Machine-learning estimates, not calculations

{"formula": "baddeleyite (ZrO₂)", "case": "Ni-Sc pair (Niᵢ–Sc_Zr)", "xc": "ML-estimated HSE06", "Eb (Sc_Zr[1-] + Niᵢ[1-] -> (Sc_Zr–Niᵢ)[2-], positive means attraction) [eV]": 0.13}
{"formula": "BN", "sg": "P63/mmc", "case": "Y migration by the interstitial mechanism, hexagonal, charge +1", "xc": "ML-estimated HSE06", "migration barrier [eV]": 0.34}
{"formula": "ordered zinc-blende Si₀.₅Ge₀.₅", "case": "Brᵢ migration, 3+ charge state", "xc": "surrogate HSE06", "migration barrier [eV]": 2.08}
{"formula": "α-quartz GeO₂", "sg": "No. 152", "case": "O-Cr pair (Oᵢ–Crᵢ)", "xc": "ML-estimated HSE06", "Eb (Crᵢ[1+] + Oᵢ[0] -> (Crᵢ–Oᵢ)[1+], positive means attraction) [eV]": 2.06}